ML-r²SCAN gives Ba2PdGe (#11) a Fermi-level density of states of 0.18 per eV per atom. ML-r²SCAN gives CrRh5 (#65) a Fermi-level density of states of 1.0 per eV per atom. ML-r²SCAN predicts that Tc6ZnGe (#8) has a Fermi-level density of states of 0.62 per eV per atom. ML-r²SCAN gives Hf4Mn8C2Se3N4 (#146) a Fermi-level density of states of 0.25 per eV per atom. ML-r²SCAN predicts that ScCuSiNiC (#12) has a Fermi-level density of states of 0.41 per eV per atom. ML-r²SCAN predicts that NiTiTePd4 (#74) has a Fermi-level density of states of 0.52 per eV per atom. ML-r²SCAN predicts that Ca3Si8Pt (R-3m) has a Fermi-level density of states of 0.15 per eV per atom. ML-r²SCAN predicts that Sc2Ru3Sn (#164) has a Fermi-level density of states of 0.65 per eV per atom. ML-r²SCAN predicts that Al4Ni4RuPt7 (#221) has a Fermi-level density of states of 0.54 per eV per atom. ML-r²SCAN predicts that Hf3NbPd8 (#156) has a Fermi-level density of states of 0.57 per eV per atom. ML-r²SCAN gives La2IrAg (#62) a Fermi-level density of states of 0.68 per eV per atom. ML-r²SCAN predicts that Mg8Cr3B4Te3 (#155) has a Fermi-level density of states of 0.17 per eV per atom.